At the ML-r2SCAN meta-GGA level, an intermetallic Mn2Co(101) slab (I41/amd, No. 141) shows a surface formation energy of 2.20 J/m2.
According to ML-r2SCAN+rVV10, amorphous Hf83Te17 oxynitride with 48% N (remark: a learned potential made the glass) has a density ρ of 9.18 g/cc.
According to ML-r2SCAN with HSE06 band edges, a missing Nb atom in niobium nitride Nb3N5 (Cmcm, No. 63) (remark: further charges may be stable) has an E(1+/0) - E_VBM of 1.33 eV.
At the ML-r2SCAN+rVV10 level, monolayer GeS on Ag(110) shows a work of separation without relaxation of 0.88 J/m2.
At the ML-HSE06 + SOC level, an Al0.5625Ga0.4375As0.875P0.125/AlSb heterostructure on In0.5625Ga0.4375As(110) (remark: this method failed a lab check) shows a valence band offset (Al0.5625Ga0.4375As0.875P0.125 relative to AlSb) of -0.69 eV.
At the ML-r2SCAN+U on a learned potential's paths level, migration of the Re vacancy in strontium chromium rhenium oxide SrCrReO6 (P312, No. 149) (ion charge: 3, path: the easiest) shows a migration barrier of 2.74 eV.
At the ML model of the study of adsorption in HSE06 (starting from r2SCAN's structures) level, the (0001) surface of Al2V5In2N6 (P3m1) shows a hybrid-DFT (HSE06) adsorption energy for *H of -0.06 eV.
At the ML-HSE06 + SOC level, an In0.5625Ga0.4375As/GaSb heterostructure on InP(001) (remark: this method failed a lab check) shows a conduction band offset (GaSb relative to In0.5625Ga0.4375As) of 0.89 eV.
At the ML-r2SCAN meta-GGA level, the strontium calcium bismuth fluoride SrCaBi2F10 (Cc, No. 9) shows a low-frequency dielectric constant of 18.6.
At the ML-r2SCAN with HSE06 band edges level, a Ni3B/3C-SiC(110) stack (remark: this method failed a lab check) shows an E_c − E_F at the interface of 0.61 eV.
At the ML-DD-r2SCANH with spin-orbit coupling level, Be3Cu2B10O20 (R-3, No. 148) shows an estimated E_gap of 5.93 eV.
According to ML-HSE06 hybrid DFT, the potassium barium cobalt hydride KBaCoH6 (P-1, No. 2) has an estimated E_gap of 3.91 eV.
At the ML-r2SCAN meta-GGA level, the bismuth cobalt oxide Bi5Co2O12 (Cc, No. 9) shows a modulus of rigidity (G) of 50 GPa.
According to ML-r2SCAN meta-GGA, the yttrium molybdenum oxide Y2MoO6 (P212121, No. 19) (at 300 K) has an isotopically pure lattice thermal conductivity of 2.76 W m-1 K-1.
At the ML-r2SCAN+rVV10 with HSE06 band edges level, the BeO(10-10)/MgI2(0001) heterojunction shows a valence band offset (BeO relative to MgI2) of -1.76 eV.
According to ML-r2SCAN+rVV10 with HSE06 band edges, Pd(001) on GeO2(100) (rutile structure) has an E_c − E_F at the interface of 0.01 eV.